At the ML-HSE06 hybrid DFT level, the (0001) face of MgSiO3 (magnesium metasilicate) (R-3) (from the bulk band edges) shows an IP of 6.22 eV.
According to ML-r2SCAN+rVV10, the (0001) face of Y2Te3 (diyttrium tritelluride) (R-3m) (from the bulk band edges) has an IP of 6.02 eV.
According to ML-HSE06 hybrid DFT, a Nb12Ga3AsO36(20-1) slab (Cm) (from the bulk band edges) has an IP of 8.26 eV.
According to ML-HSE06 hybrid DFT, the (20-1) surface of Na2MoO3Se (C2/m) (from the bulk band edges) has an IP of 5.62 eV.
At the ML-r2SCAN meta-GGA level, the (20-1) face of CuGeO3 (copper metagermanate) (C2/m) (from the bulk band edges) shows an IP of 6.86 eV.
According to ML-r2SCAN meta-GGA, the (001) face of tetracalcium phosphate (TetCP) (from the bulk band edges) has an IP of 5.66 eV.
At the ML-r2SCAN+rVV10 level, a UCuTlS3(001) slab (Cmcm) (from the bulk band edges) shows an IP of 4.78 eV.
According to ML-r2SCAN meta-GGA, the (010) surface of MnZn3Cd2P3Br3 (Pna21) (from the bulk band edges) has an IP of 5.60 eV.
According to ML-r2SCAN+U, the (11-23) surface of Ca5Mn8O13 (R3m) (from the bulk band edges) has an IP of 3.62 eV.
At the ML-r2SCAN meta-GGA level, a MgAgBiS3(100) slab (P21/m) (from the bulk band edges) shows an IP of 5.22 eV.
At the ML-HSE06 hybrid DFT level, a MnGeSeS2(100) slab (C2/m) (from the bulk band edges) shows an IP of 5.83 eV.
At the ML-HSE06 hybrid DFT level, the (10-1) surface of SrCa2MoO6 (P21/c) (from the bulk band edges) shows an IP of 6.72 eV.
According to ML-HSE06 hybrid DFT, a Sc2MnBaS5(-111) slab (P-1) (from the bulk band edges) has an IP of 5.65 eV.
According to ML-r2SCAN+rVV10, a LuNaSe2(10-14) slab (R-3m) (from the bulk band edges) has an IP of 5.23 eV.
At the ML-HSE06 hybrid DFT level, a Co2NiO6(100) slab (Cmce) (from the bulk band edges) shows an IP of 8.74 eV.
At the ML-HSE06 hybrid DFT level, a PaCd2BiO6(230) slab (Pmn21) (from the bulk band edges) shows an IP of 6.27 eV.